Task: estimate the ML-r²SCAN result for Ca2GeTe6 (C2/c).
Answer: electronic permittivity by r2SCAN 11.6